As₂P₅ in No. 12 / ML-hybrid DFT (HSE06) / predicted band gap 0.96 eV
Na3BiF6 in P21/c / ML-DD-RSH-CAM with spin-orbit coupling / predicted band gap 8.50 eV
LiPO₃ (lithium metaphosphate) in No. 4 / ML-DD-RSH-CAM / predicted band gap 11.14 eV
C24H34O2S2 in P21 / ML-hybrid DFT (HSE06) / predicted band gap 4.28 eV
HfS₄Sr₂ in No. 55 / ML-hybrid DFT (HSE06) / predicted band gap 2.46 eV
Au₆Bi₂Ni₉Sc₉Te in No. 65 / ML-hybrid DFT (HSE06) / predicted band gap 0.00 eV
Ca₂Cu₃O₆Ta in No. 12 / ML-hybrid DFT (HSE06) / predicted band gap 3.40 eV
CaLaSe₅SnSr in No. 123 / ML-hybrid DFT (HSE06) / predicted band gap 0.00 eV
Mg₃P₃Sr₂ in No. 129 / ML-hybrid DFT (HSE06) / predicted band gap 0.00 eV
C16H10Re4O2 in P-1 / ML-hybrid DFT (HSE06) / predicted band gap 2.51 eV
Al2Se2IBr in Cm / ML-hybrid DFT (HSE06) / predicted band gap 3.11 eV
GaGeMn₂Th in No. 107 / ML-hybrid DFT (HSE06) / predicted band gap 0.00 eV
C₂₆H₂₂AgN₈O₁₂ in No. 2 / ML-hybrid DFT (HSE06) / predicted band gap 2.46 eV
Ba₄LuO₁₂Re₂ in No. 166 / ML-hybrid DFT (HSE06) / predicted band gap 0.22 eV
BeCl₁₅K₃Nb₆ in No. 15 / ML-hybrid DFT (HSE06) / predicted band gap 1.92 eV
Lu₃NbO₇ in No. 1 / ML-GW (G₀W₀@r2SCAN) / predicted band gap 4.93 eV